At the ML-r²SCAN level, Hf4Mn5Ti (space group P4/mmm, no. 123) shows a resistivity × MFP along the best axis of 9 ×10⁻¹⁶ Ω m². According to ML-r²SCAN, CaCeSb2Ir5Pt (space group P4/mmm, no. 123) has a resistivity × MFP along the best axis of 19 ×10⁻¹⁶ Ω m². According to ML-r²SCAN, Hf4CuN2 (space group Cmcm) has a resistivity × MFP along the best axis of 12 ×10⁻¹⁶ Ω m². According to ML-r²SCAN, Nb3Mo2Co (space group Cmmm) has a resistivity × MFP along the best axis of 11 ×10⁻¹⁶ Ω m². At the ML-r²SCAN+U+rVV10 level, AgV5Cl12 (space group C2/m) shows a resistivity × MFP along the best axis of 157 ×10⁻¹⁶ Ω m². At the ML-r²SCAN level, Ti4Ni3Pd9 (space group P63/mmc) shows a resistivity × MFP along the best axis of 31 ×10⁻¹⁶ Ω m². At the ML-r²SCAN level, TaSc2N3 (space group P63/mmc, no. 194) shows a resistivity × MFP along the best axis of 121 ×10⁻¹⁶ Ω m². At the ML-r²SCAN level, ZnGd (space group Cmcm, no. 63) shows a resistivity × MFP along the best axis of 12 ×10⁻¹⁶ Ω m². At the ML-r²SCAN level, Ag13Mg3 (space group P4mm, no. 99) shows a resistivity × MFP along the best axis of 10 ×10⁻¹⁶ Ω m². According to ML-r²SCAN, YPd4Sn (space group Pbam) has a resistivity × MFP along the best axis of 12 ×10⁻¹⁶ Ω m². At the ML-r²SCAN level, Pd5MgSi (space group P4/mmm, no. 123) shows a resistivity × MFP along the best axis of 13 ×10⁻¹⁶ Ω m². At the ML-r²SCAN level, InRuLa4 (space group C2/c, no. 15) shows a resistivity × MFP along the best axis of 23 ×10⁻¹⁶ Ω m². At the ML-r²SCAN level, AlNiCu2 (space group Pmmn, no. 59) shows a resistivity × MFP along the best axis of 7 ×10⁻¹⁶ Ω m². According to ML-r²SCAN, BiNi3O6 (space group R-3, no. 148) has a resistivity × MFP along the best axis of 63 ×10⁻¹⁶ Ω m². At the ML-r²SCAN level, Cr3Mo13 (space group Amm2, no. 38) shows a resistivity × MFP along the best axis of 11 ×10⁻¹⁶ Ω m². At the ML-r²SCAN level, Zr2In3Zn (space group P4/mmm) shows a resistivity × MFP along the best axis of 14 ×10⁻¹⁶ Ω m². At the ML-r²SCAN level, Au4PtIr7 (space group P-1, no. 2) shows a resistivity × MFP along the best axis of 8 ×10⁻¹⁶ Ω m². At the ML-r²SCAN level, Zn3Y4Ti2 (space group P-3m1, no. 164) shows a resistivity × MFP along the best axis of 32 ×10⁻¹⁶ Ω m². At the ML-r²SCAN level, Pd8GaAs2 (space group Immm) shows a resistivity × MFP along the best axis of 14 ×10⁻¹⁶ Ω m². At the ML-r²SCAN level, Ti4B2S5 (space group C2/m, no. 12) shows a resistivity × MFP along the best axis of 23 ×10⁻¹⁶ Ω m². At the ML-r²SCAN level, SbV6Sn6 (space group P6/mmm, no. 191) shows a resistivity × MFP along the best axis of 25 ×10⁻¹⁶ Ω m². At the ML-r²SCAN level, Cu5Ru6Si (space group Cmmm, no. 65) shows a resistivity × MFP along the best axis of 7 ×10⁻¹⁶ Ω m². According to ML-r²SCAN, Cr2Ga6In (space group C2/m, no. 12) has a resistivity × MFP along the best axis of 17 ×10⁻¹⁶ Ω m². According to ML-r²SCAN, Ir3V3W2 (space group Pm, no. 6) has a resistivity × MFP along the best axis of 12 ×10⁻¹⁶ Ω m². According to ML-r²SCAN, PdNi5 (space group P-62m, no. 189) has a resistivity × MFP along the best axis of 6.0 ×10⁻¹⁶ Ω m². At the ML-r²SCAN level, AuRhSc3 (space group Cmcm, no. 63) shows a resistivity × MFP along the best axis of 13 ×10⁻¹⁶ Ω m². According to ML-r²SCAN, CrZn7Mg3K5 (space group Pmmn, no. 59) has a resistivity × MFP along the best axis of 23 ×10⁻¹⁶ Ω m². At the ML-r²SCAN level, ZnRh8Nb3 (space group R3m, no. 160) shows a resistivity × MFP along the best axis of 14 ×10⁻¹⁶ Ω m². At the ML-r²SCAN level, Hf4GeC3 (space group P63/mmc) shows a resistivity × MFP along the best axis of 16 ×10⁻¹⁶ Ω m². According to ML-r²SCAN, Bi2VP (space group Cmcm, no. 63) has a resistivity × MFP along the best axis of 15 ×10⁻¹⁶ Ω m². According to ML-r²SCAN, Ir5Ru3 (space group Pmm2, no. 25) has a resistivity × MFP along the best axis of 4.8 ×10⁻¹⁶ Ω m². At the ML-r²SCAN+rVV10 level, BiY5P4 (space group Immm, no. 71) shows a resistivity × MFP along the best axis of 57 ×10⁻¹⁶ Ω m².